Provenance: each value below was estimated by a machine-learned model emulating the named method, and none was calculated or measured. Some random noise has been added.

This section concerns the Si_Ge–Pdᵢ center in diamond-cubic germanium, whose pairing energy for neutral defects (energy cost of separating the pair) in ML-DFT-HSE06 is about 0.4 eV.
For the total binding energy (energy released on assembling the neutral cluster from isolated neutral defects) of the vacancy-centred CSn2V cluster in diamond-cubic Ge (Fd-3m), ML-DFT-HSE06 yields 1.3 eV.
In ML-DFT-HSE06, the E_bind (positive means attraction) for neutral pair from neutral constituents associated with the H–H complex (H(i)–H(S)) in molybdenite (molybdenum disulfide) (P6_3/mmc, hexagonal) is 0.8 eV.
Note on Mo(110) in contact with TiO2-ended SrTiO3(001) across an interface containing 1.2e15 atoms/cm² of B (remark: this method failed a lab check: a work of adhesion's change between two substrates): work of separation with ML-r²SCAN+rVV10 is 1.9 J m-2.
According to ML-DFT-r2SCAN, the work of separation (relaxed separated slabs minus the joined interface, per unit area, with the impurity on its preferred side) for AgMg(110) deposited over H at a dose of 1.0e15 cm^-2 on MoB(112) (remark: not checked against measurements) equals 1.5 J m-2.
The short answer is that the ML-DFT-HSE06 pair binding energy (neutral defects, positive if bound) for the (Clᵢ + La(Si)) complex in diamond cubic elemental silicon (Fd3̄m) is about 2.3 eV.
If ML-DFT-HSE06 is used for As on Si's site next to Cu on Ge's site in zinc-blende SiGe (F-43m, an ordered alloy), the resulting association energy for neutral defects (> 0 is attractive) is 1.5 eV.
The cluster binding energy (isolated neutral vacancy and dopants minus the neutral cluster) for a monovacancy with two Sn and two Mg substituted in its first shell in diamond cubic elemental silicon, according to ML-DFT-HSE06, is 5.4 eV.
The ML-DFT-HSE06 value of the complex binding energy (positive = bound) for neutral defects for As on O's site next to Nb on Al's site in α-Al2O3 (R-3c) is 5.8 eV.
Question: For a boron substitutional on germanium neighboring a palladium substitutional on germanium in zinc-blende SiGe (atomically ordered alloy), what is the binding energy (positive if they attract) (between neutral defects) in ML-DFT-HSE06? Answer: 0.0 eV.
For Br on Si's site next to Y on Si's site in zinc-blende SiGe (F-43m, an ordered alloy), the ML-DFT-HSE06 binding energy (neutral defects, > 0 is attractive) is 1.6 eV.
ML-r²SCAN+rVV10 predicts the work of separation (relaxed separated slabs minus the joined interface, per unit area, with the impurity on its preferred side) for Ta3N5(110) coated with TiN(001), with an amount of S equivalent to 0.42 ML at the boundary (remark: this method failed its lab check) to be about 0.9 J m-2.
Modelling Sn on B's site next to interstitial Zr in h-BN (P63/mmc) with ML-DFT-HSE06, one finds that the Eb (> 0 is attractive) for neutral defects is 3.1 eV.
For NiAl(110) on TiB(101) with H at 1/3 monolayer coverage where the two meet (remark: not checked against measurements), ML-DFT-r2SCAN gives the relaxed work of separation (cost per unit area of detaching the film, with the impurity on the more favourable face) as about 1.36 J m-2.
Result for the vacancy–Be complex (Vac_{O}–Be_{Hf}) in hafnon (HfSiO4), ML-DFT-HSE06 level, complex binding energy (positive means attraction) for neutral pair from neutral constituents: about 5.9 eV.
System: a defect pair in WS2 monolayer with substitutional Zr on the W site next to Al on the W sublattice; functional: ML-DFT-HSE06; neutral complex binding energy: about 0.80 eV.
Using ML-DFT-HSE06, we find that the E$_b$ for neutral pair from neutral constituents (energy released on pairing) for Bi on C's site next to interstitial S in 4H-SiC (P63mc) is 1.87 eV.
